Estimates from a network trained on simulations for materials that may not exist (not first-principles results)

Compound, Space group, Case, Theory, Four-phonon percentage of the total scattering rate of heat-carrying phonons
monoclinic CdSb2Se4, C2/m, at 300 K, ML-r²SCAN+rVV10, 9.2
Lu2Al4O9, Pnma, at 300 K, ML-DFT (r2SCAN), 4.03
Mn5Cr2Ga10Mo3O40, R3, at 300 K, ML-r²SCAN+U, 6.8
CaMoO4, C2/m, at 300 K, ML-DFT (r2SCAN), 35.9
monoclinic AlCd2LiP4Si, C2, at 300 K, ML-DFT (r2SCAN), 8.3
cubic Cd3F8Sr, Pm-3m, at 300 K, ML-DFT (r2SCAN), 10.7
trigonal Ga2S3Se2Sr2, P-3m1, at 300 K, ML-r²SCAN+rVV10, 8.7
Ba2PtO4, Pbam, at 300 K, ML-DFT (r2SCAN), 6.7
orthorhombic AgLaSSnTe2, Cmcm, at 300 K, ML-r²SCAN+rVV10, 15.7
tetragonal Li9Mn3Ni4O14, I4/mcm, at 300 K, ML-r²SCAN+U, 7.8
monoclinic AgErS8W2, C2/m, at 300 K, ML-DFT (r2SCAN), 21.1
monoclinic AlSe2Tl, C2/m, at 300 K, ML-r²SCAN+rVV10, 25.1
orthorhombic FeLaMnOTe3, Pnma, at 300 K, ML-r²SCAN+U, 10.6
Ba2SiSe4, Ama2, at 300 K, ML-r²SCAN+rVV10, 15.2
rhombohedral CdGa4P4Se, R3m, at 300 K, ML-r²SCAN+rVV10, 14.8
orthorhombic O3TeZn2, P222, at 300 K, ML-r²SCAN+U, 12.8
monoclinic Au2O4Sc, C2/c, at 300 K, ML-DFT (r2SCAN), 5.26
monoclinic Mo5O17Pd2Zr2, C2/c, at 300 K, ML-r²SCAN+rVV10, 9.7
tetragonal Li2NaNb7O19, I4/m, at 300 K, ML-DFT (r2SCAN), 15.3
monoclinic MgNNa, P21/c, at 300 K, ML-DFT (r2SCAN), 9.5
monoclinic MnP2RbS7, C2, at 300 K, ML-r²SCAN+rVV10, 23.7
orthorhombic Ba2HgS5Sb, Pnma, at 300 K, ML-r²SCAN+rVV10, 9.0
KTlSe3, Cmc21, at 300 K, ML-DFT (r2SCAN), 16.4
orthorhombic As2BaO8Sn, Cmc21, at 300 K, ML-DFT (r2SCAN), 17.1
SmRhO3, Pnma, at 300 K, ML-r²SCAN+U, 8.4
orthorhombic F5K2La, Pnma, at 300 K, ML-DFT (r2SCAN), 12.2
monoclinic AgBaGeNaSe4, C2, at 300 K, ML-r²SCAN+rVV10, 19.4
monoclinic GeLiP3Si, Cm, at 300 K, ML-DFT (r2SCAN), 6.7
Pr2O2Se, P-3m1, at 300 K, ML-DFT (r2SCAN), 5.52
tetragonal O4SnTi, I41md, at 300 K, ML-DFT (r2SCAN), 12.4
triclinic O3SiZn, P1, at 300 K, ML-DFT (r2SCAN), 18.9
tetragonal HgP4Sn2Zn, I-4, at 300 K, ML-r²SCAN+rVV10, 22.7